Compound & Space group & Method & Result \\
\hline
Ba3Ge2 & R-3 & ML-DFT-r2SCAN & estimated electronic band gap 0.00 eV \\
CuZn(110) on HfGeO4(001) (scheelite structure) & - & ML-r2SCAN+rVV10 with HSE06 band edges & n-SBH 1.71 eV \\